Machine-learning estimates, not calculations

At the ML-estimated HSE06 hybrid DFT level, the vanadium interstitial neighboring substitutional Mg on the Ga site in beta-Ga₂O₃ (C2/m) shows a pair binding energy for Mg_Ga¹⁻ + vanadiumᵢ¹⁺ -> (Mg_Ga–vanadiumᵢ)⁰ (isolated defects minus complex) of 0.67 eV.
At the ML-predicted HSE06 level, a nearest-neighbor pair of a P atom occupying an O site and Ga in place of one In atom in bixbyite In2O3 shows a binding energy when E_F lies at the conduction band's bottom of 0.52 eV.